Rough figures, taken from calculations and perturbed at random

Crystal	Case	Functional	Remark	(+3/+2) thermodynamic transition level above the valence band edge [eV]
baddeleyite-type HfO2	Ba dopant on a Hf site next to a N dopant on an O site (Ba_Hf–N_O)	approximate HSE06 hybrid DFT	the host may rearrange around Ba_Hf–N_O(+3)	1.11